Within ML-HSE06 + spin-orbit coupling, the SiGe (18.75% Ge)–SiGe (84.375% Ge) heterointerface, pseudomorphic on Si₀.₇₅Ge₀.₂₅(001) (remark: this method failed a lab check) is found to have an Ev(Si₀.₈₁₂₅Ge₀.₁₈₇₅) - Ev(Si₀.₁₅₆₂₅Ge₀.₈₄₃₇₅) of -0.67 eV. Mg₅Pd₆Sn(021) in #65 was studied in ML-r2SCAN meta-GGA, where its work function φ equals 3.80 eV.